a-Fe0.42Y0.3Cr0.28 by ML-r²SCAN (remark: a learned potential made the glass) => formation energy per atom 0.3 eV/atom